A fitted model's guesses for possibly hypothetical materials (not simulated directly)

Sc₂Cu(311̄) surface (C2/m) by ML-r²SCAN => vacuum work function 3.51 eV
FeNi2Pt (I-4m2), Pt and Fe on each other's sites, charge: 0 by ML-r²SCAN => swap energy ΔE_swap for two nearby atoms 0.44 eV
GaAlAs2 (P-4m2), Ga migration by the interstitial mechanism, charge: 3, path: the easiest by ML-r2SCAN+rVV10 on a learned potential's paths => migration energy 0.89 eV
C₈H₇Br₃N₂O₃ (P1̄) by ML-r2SCAN+rVV10 => conduction-band effective mass 5.7 m₀
CaNbSbO₆ (Pna2₁) by ML-r²SCAN => heat of formation -2.58 eV per atom
NiSiAsP (Cc), (010) surface, from the bulk band edges by ML-r²SCAN => ionization potential 5.15 eV
Hf3GaP (Pm-3m), (111) surface by ML-r²SCAN => vacuum work function 4.29 eV
Si₃₄Se₆₁S₅ glass (at.%) by ML-r2SCAN with HSE06's shift (remark: a learned potential made the glass; this method failed a lab check) => estimated E_Tauc 2.64 eV
Rb₂Sr₃Li₅Sc₃Zn₂Br₂₆ (P312) by ML-r2SCAN+rVV10 => conduction-band effective mass 12.3 m₀
SrCdCl₄(101) surface (P2₁2₁2₁) by ML-r2SCAN+rVV10 => ionization potential 7.53 eV
TmOI(001) covered by AlP(100) by ML-r2SCAN+rVV10 with HSE06 band edges (remark: 4f levels left out) => VBM of AlP relative to TmOI 1.27 eV
MnSbAsO₄ (Pmma) by ML-r2SCAN+U => heat of formation -1.56 eV per atom